Rough figures, taken from calculations and perturbed at random

* quartz (SiO2) [P3221], Mg on Si's site next to Sn on Si's site: approximate HSE06 stabilization energy of the pair in Mg_Si(-2) + Sn_Si(0) → Mg_Si–Sn_Si(-2) 0.25 eV